rhombohedral GeV₂O₇ in R3̄c, vanadium interstitial by ML-HSE (remark: further charges may be stable) -> acceptor ionization energy (0/−) 3.5 eV
BaGdAgSe3 in Cmcm, Ba vacancy by ML-HSE (remark: further charges may be stable) -> acceptor ionization energy (0/−) 0.1 eV